Estimated by a model fitted to DFT

We ran ML-estimated r2SCAN+rVV10 on the orthorhombic PtGe$_{2}$(110)/rhombohedral TlBiS$_{2}$(10$\bar{1}$4) interface (remark: this method failed a lab check: work of separation) and found that its W$_{sep}$ is 0.75 J/m2.
When the cubic V$_{3}$Ge(100)/tetragonal LuVO$_{4}$(110) interface is calculated with ML-estimated r2SCAN+rVV10 (remark: this method failed a lab check: work of separation), the W$_{sep}$ is 2 J/m2.